Estimated by a model fitted to DFT

{"formula": "Chevrel-phase Mo3Te4(10-11) on top of B1 CdO(100)", "xc": "ML-estimated r2SCAN+rVV10", "remark": "this method failed a lab check: work of separation", "work of separation per unit area [J/m²]": 0.6}
{"formula": "cubic ScSb(100) on top of perovskite Ti3AlN(111)", "xc": "ML-estimated r2SCAN+rVV10", "work of separation per unit area [J/m²]": 2.3}
{"formula": "C2/m Nb2Se(001) on P63mc CdSe(10-10)", "xc": "ML-estimated r2SCAN+rVV10", "remark": "this method failed a lab check: work of separation", "work of separation per unit area [J/m²]": 0.8}
{"formula": "monoclinic Pd7Se2(10-1) on top of cubic V3Ge(100)", "xc": "ML-estimated r2SCAN+rVV10", "work of separation per unit area [J/m²]": 4.1}
{"formula": "cubic LuPd(110) on top of cubic Ge(110)", "xc": "ML-estimated r2SCAN+rVV10", "remark": "this method failed a lab check: work of separation", "work of separation per unit area [J/m²]": 2.4}
{"formula": "rhombohedral RbTmS2(0001) on top of trigonal SnSe2(0001)", "xc": "ML-estimated r2SCAN+rVV10", "work of separation per unit area [J/m²]": 0.4}
{"formula": "tetragonal CoSn2(101) on top of cubic TmAu(110)", "xc": "ML-estimated r2SCAN+rVV10", "work of separation per unit area [J/m²]": 2.1}
{"formula": "rhombohedral PdCoO2(0001) on top of rhombohedral GeSb2Te4(0001)", "xc": "ML-estimated r2SCAN+rVV10", "remark": "this method failed a lab check: work of separation", "work of separation per unit area [J/m²]": 2.4}